Output of a DFT surrogate for materials that may not exist (not first-principles results):

## amorphous Mg53Si47 oxynitride with 39% N
an ML model of a learned potential results
mass per unit volume: 2.8 g/cc

## Cu1 La1 Se2 in C2/m, evaluated at temperature T = 300 K
ML-r²SCAN results
κ<sub>lat</sub> without phonon-isotope scattering: 1.7 W/(m K)

## La2Pt4Al3Si in P-4m2
ML-r²SCAN results
predicted energy gap: 0.0 eV

## Ti<sub>2</sub>Pd<sub>3</sub>/CdZnTe<sub>2</sub>(110) interface
ML-r²SCAN results
interface energy: 0.5 J m-2

## B2 Ca3 Ge3 O12 in Ia-3d, boron vacancy, growth conditions most conducive to defect formation
ML-r2SCAN with HSE06 band edges results
remark: further charges may be stable
formation energy with the Fermi level at midgap: 4.6 eV

## C12H13BrSn2 in P21
ML-r2SCAN+rVV10 results
compression modulus: 10 GPa

## S4 Te1 Tl5 in Immm
ML-r²SCAN results
formation enthalpy: -0.3 eV/atom

## C3 Nb8 Si1 Zn2 in P6<sub>3</sub>/mmc
ML-PBEsol results
shear modulus μ: 97 GPa

## R-3m Sb2Te3(0001) on I41/amd BaCu2O2(001)
ML-r2SCAN+rVV10 with HSE06 band edges results
barrier height for holes going from Sb<sub>2</sub>Te<sub>3</sub> to BaCu<sub>2</sub>O<sub>2</sub>: 0.4 eV

## amorphous S63Ge5Se32
ML-r²SCAN results
remark: a learned potential made the glass
ε(0): 5.6

## Co6 Cr1 Ga5 in Cmmm, neutral gallium vacancy, at the Ga-rich extreme
ML-r²SCAN results
formation energy E<sub>f</sub>: 1.9 eV

## SrZr0.25Ge0.75O3/SrZr0.5Hf0.5O3 on Ba0.5Ca0.5TiO3(001)
an ML model of a dielectric-dependent hybrid with spin–orbit coupling results
remark: this method failed a lab check
barrier height for electrons going from SrZr<sub>0.25</sub>Ge<sub>0.75</sub>O<sub>3</sub> to SrZr<sub>0.5</sub>Hf<sub>0.5</sub>O<sub>3</sub>: 1.1 eV

## ZnSTe (62.5% Te)/HgMgS (37.5% Hg) heterojunction, (001) orientation, at the in-plane lattice constant of MgS<sub>0.3125</sub>Se<sub>0.6875</sub>
ML-HSE06 with spin–orbit coupling results
remark: this method failed a lab check
barrier height for electrons going from ZnS<sub>0.375</sub>Te<sub>0.625</sub> to Hg<sub>0.375</sub>Mg<sub>0.625</sub>S: -0.8 eV

## rhombohedral PtTe(0001) on cubic CaO(100)
ML-r2SCAN+rVV10 with HSE06 band edges results
remark: this method failed a lab check
Schottky barrier to the conduction band: 4.2 eV

## Ca2SmNbO6 in P21/c
ML-r²SCAN results
remark: without LO-TO splitting
highest-frequency Γ mode without LO–TO splitting: 770 1/cm

## NbN(100)/ML SnO contact
ML-r2SCAN+rVV10 with HSE06 band edges results
remark: this method failed a lab check
Schottky barrier to the conduction band: 1.4 eV

## amorphous Si62Ti38 oxide
ML-r²SCAN results
remark: a learned potential made the glass
ε(0): 7.2

## Ba1 Mg2 Sb2 in P-3m1, magnesium antisite on the barium site, growth conditions most conducive to defect formation
ML-r2SCAN+rVV10 with HSE06 band edges results
remark: further charges may be stable
formation energy with the Fermi level at midgap: 0.6 eV

## Ge1 N4 (1 2 1) in I4/m
an ML model of the study of adsorption in HSE06+D4 (starting from r2SCAN's structures) results
energy of adsorption of COOH from the D4-corrected HSE06 hybrid functional: -0.4 eV

## K1 Mn1 P1 in P4/nmm
ML-r2SCAN+rVV10 results
compression modulus: 32 GPa

## BaNa16Sr3Si2Ge6Se24 in C2, (101) surface
ML-r2SCAN+rVV10 results
ionization potential: 4.5 eV

## orthorhombic InPO<sub>4</sub>(010) on top of α-BaCu<sub>2</sub>Se<sub>2</sub>(101)
ML-r2SCAN+rVV10 results
remark: this method failed a lab check
separation work: 1.0 J m-2

## Cu2Si2SbP3 in P2221
ML-r²SCAN results
remark: without LO-TO splitting
highest-frequency Γ mode without LO–TO splitting: 479 1/cm

## Co3 Sn7 in Im-3m
ML-r²SCAN results
shear modulus μ: 48 GPa

## F4 Sn1 in Fdd2
ML-r²SCAN results
remark: without LO-TO splitting
highest-frequency Γ mode without LO–TO splitting: 672 1/cm

## Cs1 O6 Ra1 W1 Y1 in F-43m, temperature: 300
ML-r²SCAN results
direction-averaged phonon thermal conductivity of the isotopically pure crystal at room temperature from the Boltzmann transport equation with r2SCAN: 4 W/(m K)

## B2 K3 O6 Sc1 in P-3m1
ML-r²SCAN results
shear modulus μ: 34 GPa

## Sb1 Sc1 Sr1 in I-42m
ML-r²SCAN results
formation enthalpy: -0.9 eV/atom

## La3 Ti5 Zn6 in Immm
ML-r²SCAN results
compression modulus: 72 GPa

## Al4 La2 Rh1 Sn3 in P-4m2
ML-r²SCAN results
intraband plasma frequency: 3.5 eV

## NiPt2Bi3 in P63/mmc
ML-r²SCAN results
compression modulus: 112 GPa

## Cu2 Ni3 in P-3m1
ML-r²SCAN results
formation enthalpy: 0.1 eV/atom